Calculated results with some random noise added

* monoclinic HfO2, nearest-neighbour pair of a single In atom replacing Hf and S at a site normally held by O: approximate HSE06 (remark: a level of In_Hf–S_O may be missing) binding energy (positive if they attract) (In_Hf(-1) + S_O(0) → In_Hf–S_O(-1)) 0.33 eV